## PbHfO<sub>3</sub>/Ba<sub>0.5</sub>Ca<sub>0.5</sub>ZrO<sub>3</sub> heterojunction on La<sub>0.5</sub>Y<sub>0.5</sub>ScO<sub>3</sub>(001)
an ML model of a dielectric-dependent hybrid+SOC results
remark: this method failed a lab check
conduction-band offset (second layer minus the first layer): 1.09 eV

## AgNbO3/PbTiO3 on BaZr0.75Sn0.25O3(001)
an ML model of a dielectric-dependent hybrid+SOC results
remark: this method failed a lab check
conduction-band offset (second layer minus the first layer): 0.36 eV

## AgSbO3/Sr0.5Ca0.5Sn0.25Ti0.75O3 on SrTiO3(001)
an ML model of a dielectric-dependent hybrid+SOC results
remark: this method failed a lab check
conduction-band offset (second layer minus the first layer): 2.35 eV

## PbSn<sub>0.5</sub>Ti<sub>0.5</sub>O<sub>3</sub>/LaSc<sub>0.25</sub>Y<sub>0.75</sub>O<sub>3</sub> heterojunction on SrSnO<sub>3</sub>(001)
an ML model of a dielectric-dependent hybrid+SOC results
remark: this method failed a lab check
conduction-band offset (second layer minus the first layer): 2.81 eV